Estimates for ideal, clean interfaces

We ran ML-estimated r2SCAN+rVV10 on CoPt(101) (P4/mmm) grown on GeS(100) (Pnma) (remark: this method failed a lab check: work of separation) and found that its interface separation energy is 1.2 J/m2.
We ran ML-estimated r2SCAN+rVV10 on Sb2Te(0001) (P-3m1) grown on Be(10-10) (P63/mmc) and found that its interface separation energy is 0.9 J/m2.
We ran ML-estimated r2SCAN+rVV10 on the Pt(111)/ReB2(10−10) (rhenium diboride structure) interface (remark: this method has passed no lab check, and failed one on pairs that react) and found that its work of interfacial separation per unit area is 4.6 J/m2.
We ran ML-estimated r2SCAN+rVV10 on the Co(0001)/NiGe(210) (MnP structure) interface (remark: this method has passed no lab check, and failed one on pairs that react) and found that its work of interfacial separation per unit area is 2.8 J/m2.
When Ru(10-11) (P63/mmc) grown on Mg(10-10) (P63/mmc) is calculated with ML-estimated r2SCAN+rVV10, the interface separation energy is 3.1 J/m2.
When I4/mmm TiGa3(112) on Pnma NiSi(001) is calculated with ML-estimated r2SCAN+rVV10, the interface separation energy is 2.7 J/m2.
When SrRuO3(100) (Pnma) grown on SiC(110) (F-43m) is calculated with ML-estimated r2SCAN+rVV10 (remark: this method failed a lab check: work of separation), the interface separation energy is 3.4 J/m2.
We ran ML-estimated r2SCAN+rVV10 on ErSb(100) (Fm-3m) grown on Tl(0001) (P63/mmc) and found that its interface separation energy is 0.8 J/m2.
We ran ML-estimated r2SCAN+rVV10 on Ni3Ge(100) (Pm-3m) grown on Rh(111) (Fm-3m) and found that its interface separation energy is 5 J/m2.
We ran ML-estimated r2SCAN+rVV10 on SiGe(110) (F-43m) grown on BP(110) (F-43m) and found that its interface separation energy is 2.1 J/m2.
When TaB2(10-11) (P6/mmm) grown on Cu3Sn(001) (Pmmn) is calculated with ML-estimated r2SCAN+rVV10, the interface separation energy is 2 J/m2.
We ran ML-estimated r2SCAN+rVV10 on LaSe(100) (Fm-3m) grown on Sb2Se3(100) (Pnma) (remark: this method failed a lab check: work of separation) and found that its interface separation energy is 1 J/m2.
When TaAs(103) (I41md) grown on SrCN2(11-20) (R-3m) is calculated with ML-estimated r2SCAN+rVV10 (remark: this method failed a lab check: work of separation), the interface separation energy is 0.7 J/m2.
When R-3c Ni3C(01-12) on Fm-3m Pd(111) is calculated with ML-estimated r2SCAN+rVV10, the interface separation energy is 4 J/m2.
We ran ML-estimated r2SCAN+rVV10 on VB2(10-12) (P6/mmm) grown on Nb2Se9(001) (P-1) (remark: this method failed a lab check: work of separation) and found that its interface separation energy is 2.1 J/m2.
We ran ML-estimated r2SCAN+rVV10 on P63/mmc Zr(10-10) on Cmcm CrB(111) and found that its interface separation energy is 4.5 J/m2.
When the Nb(110)/TiSi2(001) (C49 structure) interface is calculated with ML-estimated r2SCAN+rVV10 (remark: this method has passed no lab check, and failed one on pairs that react), the work of interfacial separation per unit area is 4.2 J/m2.
We ran ML-estimated r2SCAN+rVV10 on the Pt(001)/Al-terminated Ti3AlC2(0001) (312 MAX structure) interface (remark: this method has passed no lab check, and failed one on pairs that react) and found that its work of interfacial separation per unit area is 5.6 J/m2.
When NbIr(110) (P4/mmm) grown on Tm(10-10) (P63/mmc) is calculated with ML-estimated r2SCAN+rVV10, the interface separation energy is 3.8 J/m2.
We ran ML-estimated r2SCAN+rVV10 on I4/m Nb5Se4(100) on Fm-3m Al(111) and found that its interface separation energy is 0.6 J/m2.
We ran ML-estimated r2SCAN+rVV10 on P4/nmm ZrS(001) on P-31c Ti6O(0001) and found that its interface separation energy is 3 J/m2.
When CdCl2(0001) (R-3m) grown on SrY2O4(001) (Pnma) is calculated with ML-estimated r2SCAN+rVV10, the interface separation energy is 0.6 J/m2.
We ran ML-estimated r2SCAN+rVV10 on NbGa3(101) (I4/mmm) grown on CuAlS2(101) (I-42d) (remark: this method failed a lab check: work of separation) and found that its interface separation energy is 1.5 J/m2.
When Tb(10-10) (P63/mmc) grown on Nb3Au(100) (Pm-3n) is calculated with ML-estimated r2SCAN+rVV10, the interface separation energy is 3.3 J/m2.
When AlGaAs2(100) (P-4m2) [zincblende (110)] grown on CsCl(110) (Pm-3m) is calculated with ML-estimated r2SCAN+rVV10, the interface separation energy is 0.4 J/m2.
When Ca(100) (Fm-3m) grown on SrZnF4(001) (I41/a) is calculated with ML-estimated r2SCAN+rVV10 (remark: this method failed a lab check: work of separation), the interface separation energy is 2.1 J/m2.
When HfS2(0001) (P-3m1) grown on ZnV2O6(001) (C2/m) is calculated with ML-estimated r2SCAN+rVV10, the interface separation energy is 0.3 J/m2.
We ran ML-estimated r2SCAN+rVV10 on the W(110)/TaN(10−11) (ε-TaN structure) interface (remark: this method has passed no lab check, and failed one on pairs that react) and found that its work of interfacial separation per unit area is 4.3 J/m2.
When P4/mmm CoPt(100) on Pnnm NiSb2(010) is calculated with ML-estimated r2SCAN+rVV10, the interface separation energy is 2.6 J/m2.
We ran ML-estimated r2SCAN+rVV10 on Cu(111) (Fm-3m) grown on Pd7Se4(010) (P21212) and found that its interface separation energy is 2.5 J/m2.
We ran ML-estimated r2SCAN+rVV10 on Pt(100) (Fm-3m) grown on NbRu(101) (P4/mmm) and found that its interface separation energy is 5.5 J/m2.
We ran ML-estimated r2SCAN+rVV10 on Pd2B(010) (Pnnm) grown on YSi2(10-11) (P6/mmm) and found that its interface separation energy is 2.3 J/m2.